Compound, Symmetry, System, Method, Solution enthalpy referenced to the pure solute element [eV]
hexagonal Zr, P6/mmm, dilute Mg impurity, ML-r2SCAN, 0.26
face-centered cubic Pt, -, dilute Ca impurity, ML-r2SCAN, -2.30
Re, P63/mmc, dilute Ta solute, ML-r2SCAN, -0.34
hexagonal Ru, P63/mmc, dilute Ag impurity, ML-r2SCAN, 2.03
fcc Rh, -, dilute Ga impurity, ML-r2SCAN, -1.23
cubic Pd, Fm-3m, dilute Rh impurity, ML-r2SCAN, 0.22
bcc W, -, dilute Rh impurity, ML-r2SCAN, 0.97
cubic Ir, Fm-3m, dilute Cu impurity, ML-r2SCAN, 0.48
body-centered cubic Ta, -, dilute Cu impurity, ML-r2SCAN, 0.69
bcc Nb, -, dilute Sb impurity, ML-r2SCAN, -1.06
tetragonal Ga, I41/amd, dilute Sn impurity, ML-r2SCAN, 0.65